Estimated by a model fitted to DFT

ML-estimated r²SCAN+rVV10 gives C2/c Cu6Sn5(001) on Pm-3m TmAu(110) a work of separation of 2.22 J/m².
ML-estimated r²SCAN+rVV10 gives Fm$\bar{3}$m Rh(111) with a P$\bar{6}$m2 ZrTe(10$\bar{1}$1) overlayer a work of separation of 3.72 J/m².
ML-estimated r²SCAN+rVV10 gives Fm$\bar{3}$m KH(100) with a Pnnm CrB$_4$(101) overlayer (remark: this method failed a lab check: work of separation) a work of separation of 0.86 J/m².
ML-estimated r²SCAN+rVV10 gives Im$\bar{3}$m Li(100) with an I4/mmm MoSi$_2$(001) overlayer a work of separation of 2.27 J/m².